Predictions of a model fitted to DFT for materials that may not exist (not calculations):

With ML-r2SCAN+U and HSE06, we obtain for Sr3LaMnFeO8 (Amm2) a highest longitudinal piezoelectric charge constant d of 4.1 pC/N. Calculations on Ca11Fe14O32 (C2, no. 5) with ML-r2SCAN yield a highest longitudinal piezoelectric charge constant d of 1.8 pC/N. With ML-r2SCAN, we obtain for Cu8SbP7 (F-43m) a highest longitudinal piezoelectric charge constant d of 3.6 pC/N. With ML-r2SCAN, we obtain for CdAl4As4S (R3m, no. 160) a highest longitudinal piezoelectric charge constant d of 0.8 pC/N. With ML-r2SCAN, we obtain for Rb5La4Si4O16F (I-4) a highest longitudinal piezoelectric charge constant d of 0.7 pC/N. Calculations on MgAl2As2P2 (P1, no. 1) with ML-r2SCAN yield a highest longitudinal piezoelectric charge constant d of 1.7 pC/N. With ML-r2SCAN, we obtain for SrCdAl4O8 (Imm2) a highest longitudinal piezoelectric charge constant d of 10.7 pC/N. Calculations on W3Pd4Bi4 (I-42m, no. 121) with ML-r2SCAN yield a highest longitudinal piezoelectric charge constant d of 3.0 pC/N. Calculations on Al4OF11 (P1, no. 1) with ML-r2SCAN+U and HSE06 yield a highest longitudinal piezoelectric charge constant d of 1.2 pC/N. With ML-r2SCAN, we obtain for SrBi2O4 (I41, no. 80) a highest longitudinal piezoelectric charge constant d of 11.8 pC/N. With ML-r2SCAN, we obtain for Ti2Pt2AlAs (I-42d, no. 122) a highest longitudinal piezoelectric charge constant d of 1.5 pC/N. With ML-r2SCAN, we obtain for Al2GaCu3Pt3S9 (P212121, no. 19) a highest longitudinal piezoelectric charge constant d of 1.6 pC/N. With ML-r2SCAN, we obtain for TeCr3O8 (Cm) a highest longitudinal piezoelectric charge constant d of 10.0 pC/N. With ML-r2SCAN, we obtain for In4B6O15 (R3, no. 146) a highest longitudinal piezoelectric charge constant d of 3.8 pC/N. With ML-r2SCAN, we obtain for MgZnSnF6 (P312) a highest longitudinal piezoelectric charge constant d of 7.8 pC/N. Calculations on ordered AlP0.125As0.875 (F-43m, no. 216) with ML-r2SCAN yield a highest longitudinal piezoelectric charge constant d of 0.7 pC/N. With ML-r2SCAN, we obtain for Mg2ZnGe2O7 (P-421m) a highest longitudinal piezoelectric charge constant d of 1.5 pC/N. With ML-r2SCAN+U and HSE06, we obtain for BaSbF5 (P212121, no. 19) a highest longitudinal piezoelectric charge constant d of 3.6 pC/N. With ML-r2SCAN, we obtain for Eu3InO4F4 (Pc, no. 7) a highest longitudinal piezoelectric charge constant d of 4.9 pC/N. With ML-r2SCAN+rVV10 and r2SCAN, we obtain for ordered Y2Te1.5Se1.5 (R3m, no. 160) a highest longitudinal piezoelectric charge constant d of 4.7 pC/N. With ML-r2SCAN+rVV10 and r2SCAN, we obtain for AgAlTeSe (I212121) a highest longitudinal piezoelectric charge constant d of 5.4 pC/N. With ML-r2SCAN, we obtain for Rb3Tl2Cl3F2 (P31, no. 144) a highest longitudinal piezoelectric charge constant d of 11.0 pC/N. Calculations on YLuTe3 (R3m, no. 160) with ML-r2SCAN+rVV10 and r2SCAN yield a highest longitudinal piezoelectric charge constant d of 8.0 pC/N. Calculations on Mn3ZnCdNi6Ge3S14 (P1) with ML-r2SCAN and PBEsol+U yield a highest longitudinal piezoelectric charge constant d of 3.6 pC/N.